Estimates for ideal, clean interfaces

estimated r²SCAN+rVV10 gives a hexagonal Hf5Al3N(10-10)/body-centered cubic W(110) junction a work per unit area to separate the interface into two free surfaces of 5.01 J/m².
estimated r²SCAN+rVV10 gives a loellingite FeAs2(101)/tetragonal CdSnAs2(100) junction a work per unit area to separate the interface into two free surfaces of 1.17 J/m².
estimated r²SCAN+rVV10 gives P-62m Pt2Ge(10-10) on P4/mbm Nb3Si2(100) a work per unit area to separate the interface into two free surfaces of 4.8 J/m².
estimated r²SCAN+rVV10 gives a hexagonal close-packed Lu(10-10)/face-centered cubic Pd(111) junction a work per unit area to separate the interface into two free surfaces of 5.06 J/m².
estimated r²SCAN+rVV10 predicts that a cubic SrMg(110)/hexagonal Hf(10-11) junction has a work per unit area to separate the interface into two free surfaces of 1.88 J/m².
estimated r²SCAN+rVV10 predicts that a tetragonal YSi2(001)/cubic HfW2(110) junction has a work per unit area to separate the interface into two free surfaces of 4.32 J/m².
estimated r²SCAN+rVV10 gives a B2 TbZn(100)/tetragonal BaNb4O6(001) junction a work per unit area to separate the interface into two free surfaces of 2.42 J/m².
estimated r²SCAN+rVV10 predicts that P4/nmm ZrS(001) on Fm-3m Ag(111) has a work per unit area to separate the interface into two free surfaces of 0.94 J/m².
estimated r²SCAN+rVV10 predicts that an orthorhombic ZrGe2(021)/C49 ZrSi2(021) junction has a work per unit area to separate the interface into two free surfaces of 2.97 J/m².
estimated r²SCAN+rVV10 predicts that a ζ-Fe2N-type W2C(010)/cubic BeS(110) junction (remark: this method failed a lab check: work of separation) has a work per unit area to separate the interface into two free surfaces of 2.2 J/m².
estimated r²SCAN+rVV10 gives a hexagonal Tm(0001)/hexagonal SrIn2P2(0001) junction (remark: this method failed a lab check: work of separation) a work per unit area to separate the interface into two free surfaces of 2.46 J/m².
estimated r²SCAN+rVV10 predicts that C49-structured TiSi2(001) covered by Sr(111) (remark: this method has passed no lab check, and failed one on pairs that react) has a reversible work per unit area to separate the interface into two free surfaces of 1.5 J/m².
estimated r²SCAN+rVV10 gives an antifluorite Ir2P(111)/trigonal La2O2S(0001) junction (remark: this method failed a lab check: work of separation) a work per unit area to separate the interface into two free surfaces of 1.64 J/m².
estimated r²SCAN+rVV10 predicts that a body-centered cubic Na(110)/cubic SrF2(111) junction (remark: this method failed a lab check: work of separation) has a work per unit area to separate the interface into two free surfaces of 0.29 J/m².
estimated r²SCAN+rVV10 predicts that a tetragonal MoSi2(001)/hexagonal MgB2(0001) junction has a work per unit area to separate the interface into two free surfaces of 3.62 J/m².
estimated r²SCAN+rVV10 gives Fm-3m Au(110) on R-3m Ca2PI(0001) (remark: this method failed a lab check: work of separation) a work per unit area to separate the interface into two free surfaces of 0.4 J/m².